Predictions of a model fitted to DFT for materials that may not exist (not first-principles results):

With ML-r2SCAN, we obtain for Zr8Mo3Pt3Au18 [P4/mmm, #123] a ħω_p of 3.24 eV.